# Output of a DFT surrogate (not simulated directly)

## Sr₂ZnGa₇(103) (P-4m2, tetragonal)
ML-DFT-r2SCAN results
work function φ: 3.77 eV

## AlZn(211) (Pm-3m, cubic)
ML-DFT (LDA) results
work function φ: 4.42 eV

## Ni₉Al(0001) (P-3m1, trigonal)
ML-DFT-r2SCAN results
work function φ: 4.90 eV

## Sc₃Ru₂(0001) (P-3, trigonal)
ML-DFT-r2SCAN results
work function φ: 3.19 eV